According to ML-r²SCAN+D3, non-crystalline Ga0.1Ge0.07Se0.83 (remark: a learned potential made the glass) has a formation energy per atom of -0.12 eV/atom.
At the ML-r²SCAN+D3 level, non-crystalline Ni0.28Te0.3Se0.07S0.35 (remark: a learned potential made the glass) shows a formation energy per atom of -0.32 eV/atom.
At the ML-DFT-r2SCAN level, non-crystalline Si0.79Ta0.21O2.1 (remark: a learned potential made the glass) shows a formation energy per atom of -2.93 eV/atom.
According to ML-DFT-r2SCAN, non-crystalline Sc0.41Ta0.33Al0.2Sr0.06O1.8 (remark: a learned potential made the glass) has a formation energy per atom of -3.25 eV/atom.
According to ML-DFT-r2SCAN, non-crystalline Si0.88Sc0.12O1.94 (remark: a learned potential made the glass) has a formation energy per atom of -2.99 eV/atom.
At the ML-r²SCAN+D3 level, non-crystalline Ga0.14Si0.45Te0.31Se0.1 (remark: a learned potential made the glass) shows a formation energy per atom of -0.11 eV/atom.
According to ML-DFT-r2SCAN, amorphous Si66Al34 oxynitride with 20% N (remark: a learned potential made the glass) has a formation energy per atom of -2.53 eV/atom.
At the ML-DFT-r2SCAN level, a-TeO2–La2O3–Al2O3 (70.1 mol% TeO2, 15.6 mol% La2O3, 14.3 mol% Al2O3) (remark: a learned potential made the glass) shows a formation energy per atom of -2.26 eV/atom.